Surrogate-model predictions

- NbGa$_{3}$ (001) deposited on Ca$_{3}$Ti$_{2}$O$_{7}$ (100): surrogate r2SCAN+rVV10 (remark: this method failed a lab check: work of separation) work per unit area to separate the interface into two free surfaces 1.65 J/m²